Machine-learning estimates, not calculations

zinc-blende GaAs (space group F-43m), Si on As's site next to Ta on Ga's site; ML-estimated hybrid DFT (HSE06) (remark: shallow levels aren't counted); (0/+1) CTL below the CBM 0.35 eV
4H-silicon carbide, complex of magnesium at the carbon position and chlorine at the carbon position (MgC–ClC); estimated hybrid DFT (HSE06); binding energy (Cl_C^• + Mg_C′′ -> (Cl_C-Mg_C)′, positive = bound) 1.59 eV
diamond cubic Si (space group Fd-3m), S on Si's site next to Zr on Si's site; ML-predicted hybrid DFT (HSE06); binding energy (Fermi energy at the conduction band edge, positive = bound) 1.03 eV
o-hafnia (space group Pca2_1), complex of niobium at the hafnium position and molybdenum at the hafnium position (NbHf–MoHf); ML-predicted hybrid DFT (HSE06); binding energy (neutral pair from neutral constituents, positive = bound) 0.15 eV
rutile tin dioxide, vacancy-mediated antimony diffusion on the tin sublattice, triply negative; ML-estimated DFT (r2SCAN); migration barrier 3.14 eV
ordered ferroelectric Hf0.5Zr0.5O2, Ta_i diffusion, net charge +5; ML-estimated DFT (r2SCAN); migration barrier 2.51 eV
cuprite (copper(I) oxide), complex of nitrogen at the oxygen position and gallium at the oxygen position (NO–GaO); estimated hybrid DFT (HSE06) (remark: shallow levels aren't counted); (0/+2) CTL above the VBM 0.75 eV
monoclinic zirconium dioxide (space group P2_1/c), complex of germanium at the zirconium position and barium at the zirconium position (GeZr–BaZr); ML-hybrid DFT (HSE06); binding energy (Ba_Zr′′ + Ge_Zr^× -> (Ba_Zr-Ge_Zr)′′, positive = bound) 0.92 eV
cubic yttria, complex of nickel in an interstitial position and zirconium at the yttrium position (Ni_i–Zr_Y); ML-estimated hybrid DFT (HSE06) (remark: shallow levels aren't counted); (+1/+2) CTL above the VBM 2.79 eV
zinc-blende cadmium telluride, F_i diffusion, singly negative; ML-estimated hybrid DFT (HSE06); migration barrier 0.91 eV
IGZO (InGaZnO4) (space group P2/m), complex of the gallium vacancy and phosphorus at the gallium position (VGa–PGa), ordered alloy; ML-hybrid DFT (HSE06); binding energy (Fermi energy at the valence band edge, positive = bound) 0.81 eV
bulk 2H-tungsten diselenide, Fe_i diffusion, singly positive; ML-estimated DFT (r2SCAN); migration barrier 0.88 eV
3C-gallium phosphide, complex of the gallium vacancy and carbon at the phosphorus position (VGa–CP); ML-predicted hybrid DFT (HSE06) (remark: shallow levels aren't counted); (-4/-3) CTL below the CBM 0.13 eV
wurtzite AlN (space group P63mc), Li on Al's site next to interstitial Na; ML-hybrid DFT (HSE06); binding energy (Li_Al^× + Na_i^• -> (Li_Al-Na_i)^•, positive = bound) 0.8 eV
cubic zinc sulphide, complex of phosphorus at the sulfur position and aluminum at the zinc position (PS–AlZn); estimated hybrid DFT (HSE06); binding energy (neutral pair from neutral constituents, positive = bound) 3.47 eV
beta-Si3N4 (space group P63/m), vacancy of N next to interstitial K; surrogate hybrid DFT (HSE06); binding energy (V_N′ + K_i^• -> (V_N-K_i)^×, positive = bound) 2.1 eV
alpha-quartz silica, complex of tellurium at the oxygen position and sulfur at the oxygen position (TeO–SO); surrogate hybrid DFT (HSE06) (remark: shallow levels aren't counted); (+1/+2) CTL above the VBM 1.78 eV
hexagonal boron nitride, complex of zirconium at the boron position and oxygen at the nitrogen position (ZrB–ON); ML-estimated hybrid DFT (HSE06); binding energy (O_N′ + Zr_B′ -> (O_N-Zr_B)′′, positive = bound) 2.92 eV
sapphire (aluminum oxide), complex of yttrium at the aluminum position and tungsten at the aluminum position (YAl–WAl); estimated hybrid DFT (HSE06); binding energy (W_Al′′ + Y_Al^× -> (W_Al-Y_Al)′′, positive = bound) 0.56 eV
rock-salt magnesium oxide, complex of beryllium at the magnesium position and aluminum at the magnesium position (BeMg–AlMg); ML-hybrid DFT (HSE06); binding energy (Al_Mg^• + Be_Mg^× -> (Al_Mg-Be_Mg)^•, positive = bound) 0.16 eV
zinc-blende boron arsenide, Mo_i diffusion, doubly positive; estimated DFT (r2SCAN); migration barrier 2.47 eV
fluorite-type cobalt disilicide, vacancy-mediated strontium diffusion on the cobalt sublattice; estimated DFT (r2SCAN); migration barrier 3.09 eV
bixbyite indium(III) oxide, complex of iron in an interstitial position and the oxygen vacancy (Fe_i–V_O); ML-predicted hybrid DFT (HSE06); binding energy (V_O^•• + Fe_i^• -> (V_O-Fe_i)^•••, positive = bound) -0.51 eV
beta-Ga2O3 (space group C2/m), Ge on Ga's site next to La on Ga's site; ML-hybrid DFT (HSE06); binding energy (neutral pair from neutral constituents, positive = bound) 0.09 eV
orthorhombic disilicon dinitride oxide, Hf_i diffusion, net charge +4; surrogate DFT (r2SCAN); migration barrier 1.52 eV
2H-tungsten disulfide, complex of calcium at the tungsten position and silver at the tungsten position (CaW–AgW); ML-hybrid DFT (HSE06) (remark: shallow levels aren't counted); (-3/-2) CTL above the VBM 1.34 eV
zinc-blende gallium antimonide, complex of fluorine at the antimony position and bromine at the antimony position (FSb–BrSb); surrogate hybrid DFT (HSE06) (remark: shallow levels aren't counted); (-1/0) CTL above the VBM 0.75 eV
wurtzite beryllium oxide, vacancy-mediated fluorine diffusion on the oxygen sublattice, singly positive; surrogate hybrid DFT (HSE06); migration barrier 5.46 eV
tetragonal tin monoxide, Ti_i diffusion, net charge 0; ML-DFT (r2SCAN); migration barrier 1.06 eV
2H-molybdenum disulphide (space group P6_3/mmc), complex of selenium at the sulfur position and oxygen at the sulfur position (SeS–OS); ML-estimated hybrid DFT (HSE06); binding energy (Fermi energy at the valence band edge, positive = bound) 0.01 eV
rutile germania (space group P4_2/mnm), complex of copper in an interstitial position and silicon at the germanium position (Cu_i–Si_Ge); surrogate hybrid DFT (HSE06); binding energy (Si_Ge^× + Cu_i^••• -> (Si_Ge-Cu_i)^•••, positive = bound) 0.19 eV
zinc-blende ZnTe, As_i diffusion, triply positive; ML-estimated DFT (r2SCAN); migration barrier 0.99 eV